A fitted model's guesses (not simulated directly)

ML-r2SCANh run on ordered Hg0.5Zn0.5S (Cm, monoclinic) finished: estimated band gap = 1.48 eV